AuScTe3 (Cm, #8) / ML-DFT-r2SCAN / CIELAB lightness L* 71
CaAgP (10-10) grown on CdTe (111)B / ML-r²SCAN+rVV10 with HSE06 band edges / conduction band offset (CaAgP relative to CdTe) 0.2 eV